According to ML-r²SCAN + spin-orbit coupling, CsKMoSe4 (space group P21/m) has a SOC-corrected r2SCAN band gap of 1.2 eV.

According to ML-r²SCAN + spin-orbit coupling, Ce1 Fe3 Rb3 S8 (space group R3̄m, no. 166) has a SOC-corrected r2SCAN band gap of 0.6 eV.